Machine-learning estimates, not calculations

{"compound": "cubic holmium monotelluride (100) covered by tetragonal pentavanadium trisilicide (100)", "method": "estimated r²SCAN+rVV10", "work of separation (WoS) [J/m^2]": 2.2}
{"compound": "cerium(111) on a B-terminated aluminium diboride-type tantalum diboride (0001) substrate", "method": "estimated r²SCAN+rVV10", "remark": "this method has passed no lab check, and failed one on pairs that react", "interfacial cleavage energy [J/m^2]": 4.8}